Surrogate-model predictions for possibly hypothetical materials (not first-principles results):

[ML-r2SCAN with HSE06's shift] amorphous Hf65Ni35 oxide (remark: a learned potential made the glass; this method failed a lab check): predicted Tauc gap = 4.7 eV
[ML-r2SCAN+rVV10] Cu₂MgSiTe₃S (Cm): shear modulus = 24 GPa
[ML-r2SCAN+U] BiCrWO₆ (P4₂nm) (remark: without LO-TO splitting): highest zone-center phonon = 831 cm⁻¹
[ML-r2SCAN meta-GGA] Li4SnSe4 (Pnma): predicted band gap = 2.1 eV
[ML-r2SCAN meta-GGA] GdV (Pm-3m), neutral vanadium-site vacancy, in the vanadium-rich limit: formation energy = 0.9 eV
[ML-r2SCAN meta-GGA] Mg₇InGa (P-31m): predicted band gap = 0.0 eV
[ML-r2SCAN with hybrid band edges] Si₃Ge–a-Ta₀.₉Sr₀.₁O₂.₃₅ interface (remark: a learned potential made the glass; this method failed a lab check): electron barrier = 0.9 eV
[ML-r2SCAN+rVV10] Ibam Ba2ZnSb2(110) on R-3m GeSb2Te4(0001) (remark: this method failed a lab check): work of separation = 0.4 J/m²